Rough figures, taken from calculations and perturbed at random.

Going by approximate PBE0, the (+/0) CTL above the VBM for a vacancy of O next to a vacancy of O in cubic Sc2O3 (Ia-3) should be 4.62 eV.
In the case of a BN/W0.5Mo0.5Se2 heterobilayer, the conduction-band offset (top layer minus the bottom layer) from approximate r2SCAN+rVV10 with HSE06 band edges is about 2.79 eV.
This section concerns Ge in W at 400 K, whose segregation energy at the most favourable site in approximate r²SCAN is about -1.81 eV.
Note that the approximate HSE conduction-band offset (GaAs minus Ge) for the interface of GaAs on Ge(110) is 0.1 eV.
According to approximate r²SCAN, the segregation energy from bulk Al0.25Ga0.75As for a substitutional Cd impurity (Al or Ga site) at the Al0.25Ga0.75As/GaAs(001) interface (0.78×10¹⁴/cm²) equals -0.09 eV.
At the approximate HSE level, the (2+/+) CTL below the CBM for an O vacancy adjacent to a N-on-O substitution in α-quartz SiO2 (remark: N_O–v_O(+2) has rearranged away from the named sites; N_O–v_O(+1) has rearranged away from the named sites) is 6.51 eV.
The approximate HSE functional places the Eb for neutral pair from neutral constituents (positive if bound) for a Hf-on-In substitution adjacent to antisite Ga on the Zn sublattice in ZnGaInO4 (P2/m, atomically ordered alloy) at -0.1 eV.
System: diffusion of the Nb(Ir)-V(Ir) complex in Ir; functional: approximate r²SCAN; energy at the top of the highest solute-atom jump: 2.11 eV.
The entry for the TiGa3/O-terminated diamond(110) interface (remark: this method failed its lab check) records the approximate r2SCAN with HSE06 band edges electron injection barrier as 3.18 eV.
Question: For the P dopant occupying Si site 1 in layer 4 of an amorphous Ti0.50(Si,Ge)0.50 contact to Si0.5Ge0.5 (1 Ge and 3 Si nearest neighbors, sample 2), what is the segregation energy ΔE_seg vs. bulk in approximate r2SCAN (Ansatz, unrelaxed)? Answer: -0.31 eV.
Estimated hole injection barrier for PdBi2 on 6H-SiC(000-1) (remark: this method failed its lab check) (approximate r2SCAN with HSE06 band edges): 1.98 eV.
With the approximate HSE functional, the (2+/+) CTL above the VBM for the O self-interstitial adjacent to a Ge-on-Ga substitution in β-Ga2O3 (C2/m) works out to about 0.3 eV.
Density functional theory with approximate r2SCAN+rVV10 puts the Wad (unrelaxed) for an Os(10-10) contact to 1L-MoSe2 at about 0.74 J m⁻².
Within approximate r²SCAN, the solute segregation energy ΔE_seg referenced to a bulk-like site in Si for the Li interstitial at the interface between the Si layer and the underlying Si0.75Ge0.25(001) (1.66×10¹⁴/cm²) (remark: the alloy is an ordered stand-in) comes to 0.04 eV.
When the Si0.5Ge0.5/Ge(001) interface containing Cl interstitials (1.55×10¹⁴/cm²) (remark: the alloy is an ordered stand-in) is treated with approximate HSE, the E(impurity in Si0.5Ge0.5) − E(impurity in Ge) is -0.25 eV.
The approximate r²SCAN value of the migration barrier for 3D percolation for Ca hopping between interstitial positions in MgO (charge state +2) (remark: r2SCAN's barrier changed by -0.37 eV from the smaller supercell to the larger, so it may not be converged in the cell's size; In r2SCAN a form with the displaced host atom further from the guest, or the host further rearranged, lies up to 0.2 eV below the lowest compact form) is about 2.1 eV.
